Machine-learning estimates, not calculations

{"formula": "zinc-blende GaAs", "case": "(Re_Ga + Ag_Ga) complex", "xc": "surrogate HSE", "complex binding energy (neutral defects, energy released on pairing) [eV]": 1.26}
{"formula": "3C-SiC", "sg": "F-43m", "case": "B on C's site next to Ge on Si's site", "xc": "surrogate HSE", "remark": "shallow levels aren't counted", "(-1/0) acceptor level below the conduction band [eV]": 1.46}
{"formula": "monoclinic HfO2", "sg": "P21/c", "case": "(S_O + C_Hf) complex", "xc": "estimated HSE", "complex binding energy ((C_Hf–S_O)^-4 formed from C_Hf^-4 + S_O^0, energy released on pairing) [eV]": 2.23}
{"formula": "alpha-GaN", "case": "(Hf_Ga + Al_Ga) complex", "xc": "ML-HSE", "complex binding energy ((Al_Ga–Hf_Ga)^+1 formed from Al_Ga^0 + Hf_Ga^+1, energy released on pairing) [eV]": 0.02}
{"formula": "bixbyite In2O3", "sg": "Ia-3", "case": "Mo on In's site next to Ti on In's site", "xc": "ML-estimated HSE", "remark": "shallow levels aren't counted", "(+3/+4) transition level above the valence band [eV]": 1.4}
{"formula": "α-Al2O3", "case": "(O_i + Ni_i) complex", "xc": "ML-estimated HSE", "complex binding energy (neutral defects, energy released on pairing) [eV]": 1.77}
{"formula": "2H-WS2", "case": "(Be_i + Ti_W) complex", "xc": "ML-estimated HSE", "complex binding energy ((Ti_W–Be_i)^0 formed from Ti_W^-2 + Be_i^+2, energy released on pairing) [eV]": 2.28}
{"formula": "quartz (SiO2)", "sg": "P3221", "case": "(I_O + C_Si) complex", "xc": "surrogate HSE", "remark": "shallow levels aren't counted", "(+2/+3) triple donor level above the valence band [eV]": 0.11}
{"formula": "2H-WSe2", "sg": "P63/mmc", "case": "(H_i + Zn_W) complex", "xc": "ML-predicted HSE", "complex binding energy ((Zn_W–H_i)^-3 formed from Zn_W^-3 + H_i^0, energy released on pairing) [eV]": 1.23}
{"formula": "A-La2O3", "case": "(Va_La + C_La) complex", "xc": "ML-predicted HSE", "complex binding energy ((C_La–Va_La)^+1 formed from C_La^+1 + Va_La^0, energy released on pairing) [eV]": 0.88}
{"formula": "h-BN", "sg": "P63/mmc", "case": "(Nb_B + C_B) complex", "xc": "estimated HSE", "complex binding energy ((C_B–Nb_B)^+2 formed from C_B^+1 + Nb_B^+1, energy released on pairing) [eV]": -0.36}
{"formula": "diamond cubic Si", "sg": "Fd-3m", "case": "In on Si's site next to interstitial vanadium (V, which isn't a vacancy)", "xc": "ML-estimated HSE", "complex binding energy (Fermi energy at the valence band edge, energy released on pairing) [eV]": 0.98}